Surrogate-model predictions

According to ML-predicted r2SCAN+rVV10, P6/mmm ThIr5(0001) on Fm-3m SnTe(100) (remark: this method failed a lab check: work of separation) has a work of separation W_sep of 2.82 J m-2.

According to ML-predicted r2SCAN+rVV10, a CsCl-type HoHg(100)/orthorhombic LaRh(010) stack has a work of separation W_sep of 2.09 J m-2.

At the ML-predicted r2SCAN+rVV10 level, an oP10-CrB4(001)/monoclinic MoO2(100) stack shows a work of separation W_sep of 2.55 J m-2.

At the ML-predicted r2SCAN+rVV10 level, a cubic YMg(110)/β-Mg2Si(111) stack (remark: this method failed a lab check: work of separation) shows a work of separation W_sep of 1.34 J m-2.